compound  symmetry  system  theory  isochoric heat capacity per unit volume [MJ/(m³ K)]
orthorhombic AlBiBa2S5  Pnma  300 K  ML-r²SCAN+rVV10  1.4
rhombohedral PtSiS  R3  300 K  ML-r²SCAN+rVV10  2.1